1. bilayer VCoTe2: ML-r2SCAN+rVV10 (remark: this method failed a lab check) work of adhesion 0.370 J m⁻²